Estimates, from a fitted model

For each compound: ML-estimated formation energy [eV/atom]; ML-estimated bulk modulus [GPa]; ML-estimated thermal conductivity [W/(m K)]; ML-estimated volume per atom [Å³ per atom]; ML-estimated melting point [K]
Ag3Ba2CaO17V5 = -2.34, 61, 1.24, 14.78, 1260
Co2GaMg3 = -0.17, 79, 12.3, 16.25, 968
Ce0.7Mn7.3O12 = -2.19, 170, 3.57, 10.37, 1738
FeBrO = -1.25, 32.6, 6.9, 18.41, 1016
Y2MgO4 = -3.66, 136, 5.2, 13.37, 2396
Cl4Tl2Zn = -1.23, 16.6, 0.53, 29.1, 569
Mg3Rb = 0.02, 17.3, 22.8, 33.4, 730
Ga4C3 = 0.16, 141, 10.3, 12.69, 1389
MgN3 = -0.05, 42.4, 5.6, 12.30, 766
BaF8Fe2 = -3.01, 44.8, 2.07, 13.61, 988
O8TbTmV2 = -3.17, 132, 6.3, 13.29, 1979
AgO3S = -1.09, 35.6, 0.93, 13.65, 646
AsF8Fe = -2.27, 17.4, 2.36, 13.93, 442
Fe4CO4 = -1.31, 144, 3.50, 10.38, 1442
Ba2MoO5 = -2.80, 64, 1.64, 15.92, 1698
Bi2Pr2Rb2Te7 = -1.03, 25.2, 0.54, 37.6, 1176